Predictions of a model fitted to DFT for real and hypothetical materials (not simulated directly).

With ML-r2SCAN+rVV10 and r2SCAN, we obtain for In₂SeTe₂ (Imm2) a hole–LO-phonon Fröhlich coupling α_h of 0.88.
With ML-DFT (r2SCAN), we obtain for BaTiS3 (Pnma) a hole–LO-phonon Fröhlich coupling α_h of 1.56.